{"compound": "orthorhombic Al2HfN3", "space_group": "Cmc2_1", "system": "(130) surface", "method": "ML-r²SCAN", "adsorption energy of H2O by r2SCAN [eV]": -1.37}
{"compound": "hexagonal Co2AlC", "space_group": "P6_3/mmc", "system": "(10-10) surface", "method": "an ML model of the study of adsorption in HSE06+D4 (starting from r2SCAN+rVV10's structures)", "adsorption energy of CO by HSE06+D4 [eV]": -1.77}
{"compound": "orthorhombic MgNi5P2", "space_group": "Immm", "system": "(110) surface", "method": "an ML model of the study of adsorption in HSE06+D4 (starting from r2SCAN's structures)", "adsorption energy of OH by HSE06+D4 [eV]": -1.09}
{"compound": "tetragonal TiPt2Al", "space_group": "I4/mmm", "system": "(102) surface", "method": "ML-RPBE", "adsorption energy of N by RPBE [eV]": -0.85}
{"compound": "tetragonal HfFe4P2", "space_group": "P4_2/mnm", "system": "(110) surface", "method": "ML-RPBE", "adsorption energy of H by RPBE [eV]": -0.75}
{"compound": "tetragonal tungsten dioxide", "space_group": "P4_2/mnm", "system": "(110) surface", "method": "an ML model of the study of adsorption in HSE06 (starting from r2SCAN's structures)", "adsorption energy of CO by HSE06 [eV]": -1.14}
{"compound": "monoclinic UCuZn2", "space_group": "P2_1/m", "system": "(120) surface", "method": "ML-RPBE", "adsorption energy of O by RPBE [eV]": -1.97}
{"compound": "tetragonal TiHg", "space_group": "P4/mmm", "system": "(101) surface", "method": "ML-RPBE", "adsorption energy of O by RPBE [eV]": -2.23}
{"compound": "Al2PtHf", "space_group": "P21/m", "system": "(100) surface", "method": "ML-RPBE", "adsorption energy of H by RPBE [eV]": -0.41}
{"compound": "monoclinic NbTeSe4", "space_group": "P2_1/c", "system": "(10-4) surface", "method": "ML-RPBE", "adsorption energy of H by RPBE [eV]": 0.37}
{"compound": "Ba6MnNi2", "space_group": "Pnnm", "system": "(101) surface", "method": "ML-r²SCAN", "adsorption energy of CO by r2SCAN [eV]": -1.88}
{"compound": "tetragonal Y4NiPb", "space_group": "P4/nbm", "system": "(110) surface", "method": "ML-r²SCAN", "adsorption energy of OOH by r2SCAN [eV]": 1.08}
{"compound": "cubic Ru2ZnSn", "space_group": "Fm-3m", "system": "(110) surface", "method": "ML-RPBE", "adsorption energy of H by RPBE [eV]": -0.55}
{"compound": "rhombohedral NaSr2C6S2", "space_group": "R3m", "system": "(11-20) surface", "method": "ML-RPBE", "adsorption energy of N by RPBE [eV]": 0.70}
{"compound": "tetragonal AgHg2AlTe4", "space_group": "I-42m", "system": "(101) surface", "method": "an ML model of the study of adsorption in HSE06 (starting from r2SCAN+rVV10's structures)", "adsorption energy of CO by HSE06 [eV]": -0.26}
{"compound": "cubic ordered In0.75Al0.25Sb", "space_group": "P-43m", "system": "(100) surface", "method": "ML-r²SCAN", "adsorption energy of NH2 by r2SCAN [eV]": 0.02}
{"compound": "orthorhombic Mg13In25Ni18Pd4", "space_group": "Imma", "system": "(110) surface", "method": "ML-RPBE", "adsorption energy of H by RPBE [eV]": -0.40}
{"compound": "orthorhombic ZnMnAlS4", "space_group": "Imma", "system": "(011) surface", "method": "ML-r²SCAN", "adsorption energy of O by r2SCAN [eV]": 0.81}
{"compound": "monoclinic ordered FeAs0.25P0.75", "space_group": "P2_1/m", "system": "(001) surface", "method": "ML-RPBE", "adsorption energy of H by RPBE [eV]": -0.22}
{"compound": "cubic Sr6Si2O9Se", "space_group": "Fm-3m", "system": "(331) surface", "method": "an ML model of the study of adsorption in HSE06 (starting from r2SCAN's structures)", "adsorption energy of H by HSE06 [eV]": -1.32}
{"compound": "orthorhombic SnIrO4", "space_group": "Pbcn", "system": "(100) surface", "method": "ML-RPBE", "adsorption energy of H by RPBE [eV]": -1.04}
{"compound": "orthorhombic TaZn2Cu", "space_group": "Cmmm", "system": "(010) surface", "method": "ML-r²SCAN", "adsorption energy of H2O by r2SCAN [eV]": -0.43}
{"compound": "Sc6Ni2Au", "space_group": "Immm", "system": "(100) surface", "method": "ML-RPBE", "adsorption energy of OH by RPBE [eV]": -2.47}
{"compound": "Ba6NiPt2", "space_group": "C2/m", "system": "(31-1) surface", "method": "ML-RPBE", "adsorption energy of O by RPBE [eV]": -1.71}